# Learned estimates of DFT results for real and hypothetical materials (not simulated directly)

H-terminated diamond (110)–Ni₅Ga₃ interface; ML-r2SCAN with HSE06 band edges (remark: this method failed a lab check); n-type Schottky barrier height 4.91 eV
GaN (0001)–PdSb interface; ML-r2SCAN with HSE06 band edges (remark: this method failed a lab check); n-type Schottky barrier height 0.87 eV
c-BN (110)–YNi₃ interface; ML-r2SCAN with HSE06 band edges (remark: this method failed a lab check); n-type Schottky barrier height 2.55 eV
3C-SiC (110)–NiGe interface; ML-r2SCAN with HSE06 band edges (remark: this method failed a lab check); n-type Schottky barrier height 0.68 eV
AlN (0001)–Sc₃FeC₄ interface; ML-r2SCAN with HSE06 band edges (remark: this method failed a lab check); n-type Schottky barrier height 2.36 eV
AlGaN₂ (0001̄)–Lu₅Si₃ interface; ML-r2SCAN with HSE06 band edges (remark: this method failed a lab check); n-type Schottky barrier height 1.56 eV
β-Ga₂O₃ (010)–Pt₂Sn₃ interface; ML-r2SCAN with HSE06 band edges (remark: this method failed a lab check); n-type Schottky barrier height 0.96 eV
Si (100)–Ni₂Ge interface; ML-r2SCAN with HSE06 band edges (remark: this method failed a lab check); n-type Schottky barrier height 0.53 eV
F-terminated diamond (110)–YS interface; ML-r2SCAN with HSE06 band edges (remark: this method failed a lab check); n-type Schottky barrier height 0.82 eV
InGaAs₂ (001)–VIr interface; ML-r2SCAN with HSE06 band edges (remark: this method failed a lab check); n-type Schottky barrier height -0.03 eV
N-terminated diamond (100)–CrB interface; ML-r2SCAN with HSE06 band edges (remark: this method failed a lab check); n-type Schottky barrier height 3.21 eV
InGaP₂ (001)–RuZn₃ interface; ML-r2SCAN with HSE06 band edges (remark: this method failed a lab check); n-type Schottky barrier height 0.79 eV